crystal	theory	estimated first layer's gap [eV]
AlGaAs (Al fraction 0.375)/ZnMgSe (Zn fraction 0.9375) heterostructure (substrate: In0.25Ga0.75As(001))	ML-HSE06 + spin-orbit coupling	1.58
In0.625Al0.25Ga0.125As0.4375Sb0.5625/AlAs0.625Sb0.375 on InAs(001)	ML-HSE06 + spin-orbit coupling	0.57
Si0.875Ge0.03125Sn0.09375/Ge heterostructure (substrate: Si0.25Ge0.75(001))	ML-HSE06 + spin-orbit coupling	0.76
HgZnS (Hg fraction 0.5625)/Zn0.875Cd0.125S0.625Te0.375 heterostructure (substrate: InP(001))	ML-HSE06 + spin-orbit coupling	1.17
Si0.71875Ge0.28125/Si0.5Ge0.5 on Si(001)	ML-HSE06 + spin-orbit coupling	0.91
InGaSb (In fraction 0.4375)/In0.5Ga0.5As0.375Sb0.625 heterostructure (substrate: In0.125Al0.875As(001))	ML-HSE06 + spin-orbit coupling	0.261
In0.5625Al0.0625Ga0.375P/MgSSe (Se fraction 0.625) heterostructure (substrate: InP(001))	ML-HSE06 + spin-orbit coupling	1.46
Al0.0625Ga0.9375P0.625Sb0.375/Al0.875Ga0.125As0.25P0.75 heterostructure (substrate: InP(001))	ML-HSE06 + spin-orbit coupling	0.99
AlGaAs (Al fraction 0.6875)/Hg0.375Zn0.4375Cd0.1875S heterostructure (substrate: GaAs(001))	ML-HSE06 + spin-orbit coupling	1.99
AlAs/Si0.375Ge0.625 on Ge(001)	ML-HSE06 + spin-orbit coupling	1.88
In0.25Al0.25Ga0.5As/HgZnSe (Hg fraction 0.375) heterostructure (substrate: InP(001))	ML-HSE06 + spin-orbit coupling	1.06
In0.25Al0.5625Ga0.1875As/InP on InP(001)	ML-HSE06 + spin-orbit coupling	1.49
Si0.40625Ge0.59375/Zn0.5Cd0.5S on Ge(001)	ML-HSE06 + spin-orbit coupling	0.80
GaSb/SiGe (Ge fraction 0.1875) heterostructure (substrate: Ge(110))	ML-HSE06 + spin-orbit coupling	0.324
InP/Al0.125Ga0.875As on GaSb(001)	ML-HSE06 + spin-orbit coupling	0.92
GaAs0.875P0.125/Zn0.6875Cd0.3125Se0.75Te0.25 on GaAs0.3125P0.6875(001)	ML-HSE06 + spin-orbit coupling	1.58
GaN/AlSb heterostructure (substrate: GaN(0001))	ML-HSE06 + spin-orbit coupling	2.83
In0.625Al0.375As/In0.625Al0.375As0.5625P0.4375 on GaSb(110)	ML-HSE06 + spin-orbit coupling	0.66
MgSTe (Te fraction 0.75)/MgTe heterostructure (substrate: CdTe(001))	ML-HSE06 + spin-orbit coupling	2.46
InGaAs (In fraction 0.25)/In0.6875Al0.25Ga0.0625As0.9375P0.0625 heterostructure (substrate: InP(001))	ML-HSE06 + spin-orbit coupling	0.61
Hg0.125Mg0.875S0.75Te0.25/Al0.625Ga0.375Sb on InP(110)	ML-HSE06 + spin-orbit coupling	2.41
InAlAs (In fraction 0.875)/Al0.625Ga0.375As0.3125Sb0.6875 heterostructure (substrate: GaSb(001))	ML-HSE06 + spin-orbit coupling	0.448
AlAsSb (Sb fraction 0.25)/In0.3125Al0.6875As0.9375P0.0625 heterostructure (substrate: InP(001))	ML-HSE06 + spin-orbit coupling	1.51
In0.5Al0.0625Ga0.4375As/InAsP (P fraction 0.375) heterostructure (substrate: ZnS0.3125Te0.6875(110))	ML-HSE06 + spin-orbit coupling	0.75